Q: What does ML-DFT-r2SCAN give for Tl on AlGaN2(000-1)?
A: The interface energy is 2.07 J/m².

Q: What does ML-r²SCAN+rVV10 with HSE06 band edges give for substitutional Se on the I site in CsCdI3 (space group No. 194) (remark: further charges may be stable)?
A: The transition level above valence band (0/-1) is 1.18 eV.